Estimates for ideal, clean interfaces

| Formula | Theory | Remark | Ideal work of separation [J/m²] |
|---|---|---|---|
| tetragonal Sn(100) grown on hexagonal Cr2AlC(10-10) | ML-r2SCAN+rVV10 | - | 1.28 |
| cubic SrPd2(111) grown on trigonal BaMg2Sb2(0001) | ML-r2SCAN+rVV10 | this method failed a lab check: work of separation | 1.33 |
| N-ended ε-TaN-structured TaN(11−21)/Be(0001) interface | ML-r2SCAN+rVV10 | this method has passed no lab check, and failed one on pairs that react | 2.71 |
| tetragonal Nb21S8(100) grown on wurtz-stannite AgCd2GaS4(010) | ML-r2SCAN+rVV10 | this method failed a lab check: work of separation | 1.94 |